compound	space group	case	method	remark	result
body-centered cubic Ta	-	single gold impurity atom	ML-r2SCAN	-	heat of solution from its element -0.37 eV
In3TcZn2	P4/mmm	(001) surface	ML-r2SCAN	-	adsorption energy of OOH by r2SCAN 3.27 eV
ZnGeP2(101) (I-42d) covered by ZnAl2O4(110) (Fd-3m)	-	-	ML-r²SCAN+rVV10	this method failed a lab check	work of separation 1.11 J/m²
defect chalcopyrite Al2Te4Zn	-	lithium substitutional on zinc (Li_Zn)	ML-r²SCAN+rVV10 with HSE06 band edges	further charges may be stable	transition level above valence band (0/-1) 0.16 eV
tetragonal Ba4Se2Si	I-42d	neutral vacancy on the selenium sublattice (V_Se), Se-rich regime	ML-r2SCAN	-	formation energy 4.88 eV
trigonal Cu7Hf8PtZn3Zr2	P-3m1	-	ML-r2SCAN	-	phonon-limited resistivity at 300 K 125 μΩ cm
ErAu2 on GaSb(001)	-	-	ML-r2SCAN	-	interface energy 0.45 J/m²
In0.0625Al0.9375P/AlAs0.1875P0.8125 on GaAs(001)	-	-	ML-HSE06 + spin-orbit coupling	this method failed a lab check	hole barrier from the first layer into the second -0.05 eV
glassy P19.4B9.9Sr5.1Hf2.2O44.4N19	-	-	ML-r²SCAN with HSE06's shift	a learned potential made the glass; this method failed a lab check	estimated Tauc gap 5.20 eV
In0.5Ga0.5As0.9375Sb0.0625/CdSTe (25% Te) heterojunction on InP(110)	-	-	ML-HSE06 + spin-orbit coupling	this method failed a lab check	hole barrier from the first layer into the second 0.73 eV
CaGe2B6	R3m	-	ML-r2SCAN	-	estimated band gap 1.92 eV
RhTe2/1L-GaTe contact	-	-	ML-r²SCAN+rVV10 with HSE06 band edges	this method failed a lab check	electron barrier 1.07 eV